Machine-learning estimates, not calculations

| crystal | functional | ideal work of separation [J/m2] |
|---|---|---|
| NdPO4 (001)/HfS2 (0001) interface | ML-r2SCAN+rVV10 | 0.3 |
| TiAl (110)/Cr3C (011) interface | ML-r2SCAN+rVV10 | 4.4 |